Machine-learning estimates, not calculations

surrogate r²SCAN+rVV10 gives PtCoO₂(0001)/YCu₅(0001) a work of separation W_sep of 5.98 J/m².
surrogate r²SCAN+rVV10 predicts that P63/mmc TiSe(10-10) on Fd-3m LiGa(100) has a work of separation W_sep of 1.13 J/m².
surrogate r²SCAN+rVV10 gives CuGaO₂(011̄2)/KSmS₂(0001) a work of separation W_sep of 0.28 J/m².
surrogate r²SCAN+rVV10 predicts that Li₂AgSb(100)/Ca₂Ge(100) has a work of separation W_sep of 1.44 J/m².
surrogate r²SCAN+rVV10 gives TlSbTe₂(101̄4)/MgSe₂(100) a work of separation W_sep of 0.65 J/m².
surrogate r²SCAN+rVV10 gives BaZrN₂(001)/BiSe₂(100) a work of separation W_sep of 1 J/m².
surrogate r²SCAN+rVV10 predicts that Fm-3m Cu(110) on Fm-3m CoSi2(110) has a work of separation W_sep of 3.05 J/m².
surrogate r²SCAN+rVV10 gives PdAs₂(111)/YCu₅(0001) a work of separation W_sep of 2.7 J/m².
surrogate r²SCAN+rVV10 gives Pt₃Si(101̄)/Sm₂O₂Te(103) (remark: this method failed a lab check: work of separation) a work of separation W_sep of 1.53 J/m².
surrogate r²SCAN+rVV10 gives La₄Ti₃O₁₂(101̄4)/CaGe₂O₅(101̄) a work of separation W_sep of 1.29 J/m².
surrogate r²SCAN+rVV10 gives Mo₂N(001)/Pt(100) a work of separation W_sep of 4.34 J/m².
surrogate r²SCAN+rVV10 gives LiPb(101̄1)/TaO₂(100) a work of separation W_sep of 1.26 J/m².
surrogate r²SCAN+rVV10 predicts that Ti₄O₅(101)/bcc W(111) has a work of separation W_sep of 4.36 J/m².
surrogate r²SCAN+rVV10 gives Pm-3m TiIr3(100) on P-3m1 TiTe2(0001) a work of separation W_sep of 2.03 J/m².
surrogate r²SCAN+rVV10 predicts that P6/mmm YB2(10-10) on P63/mcm Zr5Al3C(10-11) has a work of separation W_sep of 4.64 J/m².
surrogate r²SCAN+rVV10 predicts that Ti(0001)/ScRh₃(110) has a work of separation W_sep of 5.67 J/m².
surrogate r²SCAN+rVV10 predicts that Cs(110)/AlTi₄N₃(0001) has a work of separation W_sep of 0.91 J/m².
surrogate r²SCAN+rVV10 gives AuSn₄(010)/ZrH₂(112) a work of separation W_sep of 1.67 J/m².
surrogate r²SCAN+rVV10 gives Zr₂Si(001)/Mg₃NF₃(100) (remark: this method failed a lab check: work of separation) a work of separation W_sep of 1.68 J/m².
surrogate r²SCAN+rVV10 gives LaOBr(001)/Sb₂Se₃(100) a work of separation W_sep of 0.16 J/m².
surrogate r²SCAN+rVV10 predicts that Ti₂N(110)/MgBe₂N₂(101̄1) (remark: this method failed a lab check: work of separation) has a work of separation W_sep of 1.23 J/m².
surrogate r²SCAN+rVV10 gives Pm-3m RuAl(100) on I4/mmm BaO2(110) (remark: this method failed a lab check: work of separation) a work of separation W_sep of 2.18 J/m².
surrogate r²SCAN+rVV10 gives RbDyO₂(101̄4)/TiPtGe(110) a work of separation W_sep of 1.51 J/m².
surrogate r²SCAN+rVV10 predicts that the Ni(001)/PbWO₄(001) interface (remark: this method failed a lab check: a work of adhesion's change between two substrates) has a work of separation W_sep of 1.34 J/m².